Estimates, from a fitted model

Slide 4: NbGaBr8 at a glance
ML-estimated T_m: 510 K
Slide 4: LiCaBrO at a glance
ML-estimated static dielectric constant: 11.4